Estimates from a network trained on simulations:

ML-r2SCAN run on La6Y6CoNi3Rh3 (Cmc2_1) finished: predicted band gap = 0.00 eV
ML-r2SCAN run on ScSiBO5 (P3121) finished: electronic permittivity by r2SCAN = 3.30